Estimated by a model fitted to DFT

Nb₂O₅ (100)/CaMg₂Sb₂ (101̄1)
functional: ML-estimated r2SCAN+rVV10
ideal work of separation: 0.9 J/m^2

LaB₆ (111)/TiAl (101) interface
functional: ML-estimated r2SCAN+rVV10
remark: this method has passed no lab check, and failed one on pairs that react
ideal work of separation: 2.8 J/m^2

P-6m2 MoP(10-10) on Pnma Cr3C2(001)
functional: ML-estimated r2SCAN+rVV10
ideal work of separation: 3.8 J/m^2

ErMg (100)/Pd (111)
functional: ML-estimated r2SCAN+rVV10
ideal work of separation: 4.5 J/m^2

NiB (010)/VN (100)
functional: ML-estimated r2SCAN+rVV10
ideal work of separation: 2.6 J/m^2

ScPt (110)/NaH (100)
functional: ML-estimated r2SCAN+rVV10
remark: this method failed a lab check: work of separation
ideal work of separation: 0.7 J/m^2

Cmcm LaRh(001) on Im-3m W(110)
functional: ML-estimated r2SCAN+rVV10
ideal work of separation: 3.2 J/m^2

Cr (110)/cubic CuI (110)
functional: ML-estimated r2SCAN+rVV10
remark: this method failed a lab check: work of separation
ideal work of separation: 1.6 J/m^2

BaSe₃ (001)/c-BN (110)
functional: ML-estimated r2SCAN+rVV10
ideal work of separation: 0.3 J/m^2

R-3m RbSmS2(0001) on I-42d AgInS2(101)
functional: ML-estimated r2SCAN+rVV10
ideal work of separation: 0.3 J/m^2

LaMg₂ (100)/CuAl₂ (211)
functional: ML-estimated r2SCAN+rVV10
ideal work of separation: 2.2 J/m^2

Cu (110)/V₃B₂ (100)
functional: ML-estimated r2SCAN+rVV10
ideal work of separation: 4.3 J/m^2

VSi-terminated V₃Si (001)/Co (0001) interface
functional: ML-estimated r2SCAN+rVV10
remark: this method has passed no lab check, and failed one on pairs that react
ideal work of separation: 4.7 J/m^2

CuAl₂ (110)/Pb (100)
functional: ML-estimated r2SCAN+rVV10
ideal work of separation: 1.3 J/m^2

Fm-3m HfB12(110) on P6/mmm ThIr5(10-10)
functional: ML-estimated r2SCAN+rVV10
ideal work of separation: 4.2 J/m^2

CoO-terminated PtCoO₂ (011̄1)/RuAl (110) interface
functional: ML-estimated r2SCAN+rVV10
remark: this method has passed no lab check, and failed one on pairs that react
ideal work of separation: 2.9 J/m^2

Fd-3m LuIr2(111) on P4/mmm CoPt(101)
functional: ML-estimated r2SCAN+rVV10
ideal work of separation: 4.2 J/m^2

La₂Sn₂O₇ (100)/SrWO₄ (001)
functional: ML-estimated r2SCAN+rVV10
ideal work of separation: 1.2 J/m^2

Hf (101̄0)/Mo₃Ge (100)
functional: ML-estimated r2SCAN+rVV10
ideal work of separation: 5 J/m^2

Fm-3m Co2FeAl(100) on Immm K2PtS2(011)
functional: ML-estimated r2SCAN+rVV10
remark: this method failed a lab check: work of separation
ideal work of separation: 1.3 J/m^2

Pnma Co2Si(001) on Pm-3n V3Si(100)
functional: ML-estimated r2SCAN+rVV10
ideal work of separation: 4.4 J/m^2

Zr₅Ge₃ (0001)/BaCu₂O₂ (001)
functional: ML-estimated r2SCAN+rVV10
remark: this method failed a lab check: work of separation
ideal work of separation: 2.6 J/m^2

Sc₂C (101̄0)/GaP (100)
functional: ML-estimated r2SCAN+rVV10
remark: this method failed a lab check: work of separation
ideal work of separation: 2.9 J/m^2

P63/mmc LiO(10-10) on Fm-3m MgO(100)
functional: ML-estimated r2SCAN+rVV10
ideal work of separation: 0.9 J/m^2